A fitted model's guesses for materials that may not exist

(201)-oriented orthorhombic MoVAlO7 surface (Pnma, orthorhombic) | ML-r2SCAN | surface energy: 0.5 J/m²
Pm-3m TaIr3(110)/F-43m CdSe(110) | ML-r²SCAN+rVV10 with HSE06 band edges (remark: this method failed a lab check) | electron injection barrier: -0.2 eV
triclinic TeH6C2SeBr3Cl3 (P1, triclinic) | ML-r²SCAN and r²SCAN+rVV10 | low-frequency dielectric constant: 8
In0.0625Al0.9375As/In0.25Al0.75As0.75P0.25 heterojunction, (001) orientation, at the in-plane lattice constant of InP | ML-HSE06 with spin–orbit coupling (remark: this method failed a lab check) | CBM of In0.25Al0.75As0.75P0.25 relative to In0.0625Al0.9375As: 0.0 eV
a-ZrO2/Sn3Zn interface, with 7 O/nm² at the interface | ML-r2SCAN (remark: a learned potential made the glass) | rigid work of separation: 2.8 J/m²
tetragonal ScHoTe (P4/nmm, tetragonal), neutral Te-site vacancy (V_Te), Te-rich conditions | ML-r2SCAN | energy of formation: 4.3 eV
tetragonal PtCo38Fe18Al11Ti4 (P4/mmm, tetragonal) | ML-r2SCAN | predicted band-gap energy: 0.0 eV
Sb(0001) on ReB2(11−20) | ML-r²SCAN+rVV10 (remark: this method failed a lab check) | W_sep: 1.8 J/m²
Al2O3–SiO2–K2O–SrO glass (46.4 mol% Al2O3, 28.8 mol% SiO2, 13.6 mol% K2O, 11.2 mol% SrO) | ML-r²SCAN+rVV10 (remark: a learned potential made the glass) | formation energy E_f: -3.1 eV per atom
Bi(0001) on Ta2O5(111) (B-type pentoxide structure) | ML-r²SCAN+rVV10 with HSE06 band edges | electron injection barrier: 1.1 eV
(221)-oriented cubic InRh surface (Pm-3m, cubic) | ML-r2SCAN | E_vac − E_F: 4.5 eV
a-ZrO2/Ta3Sc interface | ML-r2SCAN (remark: a learned potential made the glass; this method failed a lab check) | gate electrode EWF: 3.7 eV
Fm-3m Co2MnSi(111)/Pm-3m BaTiO3(100) | ML-r²SCAN+rVV10 (remark: this method failed a lab check) | W_sep: 2.8 J/m²
rhombohedral La4N3 (R-3m, rhombohedral) | ML-r2SCAN | bulk elastic modulus: 71 GPa
Zn(0001) on Nb2O5(110) (B-type pentoxide structure) | ML-r²SCAN+rVV10 (remark: this method failed a lab check) | W_sep: 0.6 J/m²
Ba8CaNi7F32 (P1) | ML-r²SCAN+U | hole effective mass m_h*: 27 m0
I impurity in Co at T = 600 K | ML-r2SCAN | GB segregation free energy: -1.3 eV
BaSn0.5Ge0.5O3/Sr0.5Pb0.5ZrO3 on PbHf0.25Sn0.75O3(001) | an ML model of a dielectric-dependent hybrid with spin–orbit coupling (remark: this method failed a lab check) | VBM of BaSn0.5Ge0.5O3 relative to Sr0.5Pb0.5ZrO3: -1.0 eV
monoclinic C17H16Se4 (Pc, monoclinic) | ML-r²SCAN+rVV10 | electron band mass: 4 m0
monoclinic Al4In4SbAs7 (P2, monoclinic) | ML-r²SCAN+rVV10 | hole effective mass m_h*: 0.5 m0
Ru2B3/CdSe(10-10) stack | ML-r²SCAN with HSE06 band edges (remark: this method failed a lab check) | electron injection barrier: -0.2 eV
rhombohedral ZrSn3Te4 (R3m, rhombohedral) | ML-r²SCAN+rVV10, quasi-harmonic to first order | r²SCAN orientation-averaged coefficient of linear thermal expansion at 300 K: 14 ppm/°C
Zn4Fe3Rh (R3m) | ML-r2SCAN | heat of formation: -0.1 eV per atom
orthorhombic Bi3Cu3MnAu2 (Imm2, orthorhombic) | ML-r2SCAN | predicted band-gap energy: 0.0 eV
(010)-oriented orthorhombic Ir3Ni3Mn2Zr9Mg3 surface (Pmn21, orthorhombic) | ML-r2SCAN | surface energy: 1.7 J/m²
YGeS3 (P21/c) | ML-r²SCAN and r²SCAN+rVV10 | low-frequency dielectric constant: 15
(100)-oriented cubic VAg3O4 surface (P-43n, cubic), from the bulk band edges | ML-r2SCAN | E_vac − E_VBM: 5.7 eV
Li3Ti2Ga8Mo (Cmmm), neutral Ti vacancy, Ti-rich | ML-r2SCAN | energy of formation: 2.1 eV
triclinic AgSrCl5 (P-1, triclinic) | ML-r2SCAN | low-frequency dielectric constant: 9
In0.5Ga0.5P/Hg0.25Mg0.75S on GaAs(001) | ML-HSE06 with spin–orbit coupling (remark: this method failed a lab check) | VBM of In0.5Ga0.5P relative to Hg0.25Mg0.75S: 1.3 eV
amorphous SiO2/HfO2 with a mixed-oxide dipole layer (50% Ba, 50% Ta, 10.9×10¹⁴ cations/cm²) | ML-r2SCAN (remark: a learned potential made the glass; this method failed a lab check; the HfO2 is largely crystalline) | shift in threshold voltage: -0.78 V
In0.4375Ga0.5625Sb/In0.125Al0.1875Ga0.6875Sb heterojunction, (001) orientation, at the in-plane lattice constant of In0.75Ga0.25Sb | ML-HSE06 with spin–orbit coupling (remark: this method failed a lab check) | CBM of In0.125Al0.1875Ga0.6875Sb relative to In0.4375Ga0.5625Sb: 0.2 eV